ML estimates for materials that may not exist:

When tetragonal In3Sc2Y in P4/mmm, no. 123 is calculated with ML-r²SCAN, the Fermi velocity v_F (rms) is 4.19 ×10⁵ m/s.
We ran ML-r²SCAN on monoclinic TaHoEu2O6 in C2/m, no. 12 and found that its Fermi velocity v_F (rms) is 0.727 ×10⁵ m/s.
When In6Pb2OP in Fm-3m is calculated with ML-r²SCAN, the Fermi velocity v_F (rms) is 7.9 ×10⁵ m/s.
When orthorhombic Ga3Pd2La in Cmcm, no. 63 is calculated with ML-r²SCAN, the Fermi velocity v_F (rms) is 4.89 ×10⁵ m/s.
We ran ML-r²SCAN on cubic AlCuBa in P2_13, no. 198 and found that its Fermi velocity v_F (rms) is 3.68 ×10⁵ m/s.
When trigonal ZnBi2Ba3O9 in P-3m1, no. 164 is calculated with ML-r²SCAN, the Fermi velocity v_F (rms) is 2.20 ×10⁵ m/s.
We ran ML-r²SCAN on hexagonal Rh4LaB in P6/mmm, no. 191 and found that its Fermi velocity v_F (rms) is 3.19 ×10⁵ m/s.
When Y3RhAg2Sn3 in P-62m is calculated with ML-r²SCAN, the Fermi velocity v_F (rms) is 4.40 ×10⁵ m/s.
We ran ML-r²SCAN on Tm2Pt21B6 in Fm-3m and found that its Fermi velocity v_F (rms) is 3.86 ×10⁵ m/s.
When Sr4AuAl in C2/c is calculated with ML-r²SCAN, the Fermi velocity v_F (rms) is 2.85 ×10⁵ m/s.
We ran ML-r²SCAN on trigonal Eu2O2Te in P-3m1, no. 164 and found that its Fermi velocity v_F (rms) is 1.61 ×10⁵ m/s.
We ran ML-r²SCAN on tetragonal AlAg6 in I4/mmm, no. 139 and found that its Fermi velocity v_F (rms) is 11.5 ×10⁵ m/s.
When tetragonal In2CuRhLa in P4/nmm, no. 129 is calculated with ML-r²SCAN, the Fermi velocity v_F (rms) is 5.04 ×10⁵ m/s.
When tetragonal Cu6HfSb in P4/mmm, no. 123 is calculated with ML-r²SCAN, the Fermi velocity v_F (rms) is 5.95 ×10⁵ m/s.
We ran ML-r²SCAN on cubic AgFe6Ga3Y9 in Im-3, no. 204 and found that its Fermi velocity v_F (rms) is 2.04 ×10⁵ m/s.
We ran ML-r²SCAN on monoclinic Nb5CAs3 in C2/m, no. 12 and found that its Fermi velocity v_F (rms) is 3.46 ×10⁵ m/s.